Rough figures, taken from calculations and perturbed at random

When Sc on the Mg sublattice and the H interstitial side by side in rock-salt MgO is calculated with approximate HSE06, the binding energy of the neutral pair is 3.36 eV. We ran approximate HSE06 on C in place of one Ge atom next to an In atom occupying a Ge site in germanium and found that its binding energy (positive if they attract) (C_Ge(0) + In_Ge(-1) → C_Ge–In_Ge(-1)) is 0.56 eV. We ran approximate HSE06 on the Ga_Si-H_i complex in low quartz (SiO2) and found that its complex binding energy with E_F at mid-gap is 1.85 eV. We ran approximate HSE06 on C on the N site next to a vacant B site in zinc-blende BN (remark: C_N–v_B(+1) can rearrange into a lower defect; C_N–v_B can rearrange into a lower defect) and found that its pair binding energy for a Fermi level at the valence band's top is 2.09 eV.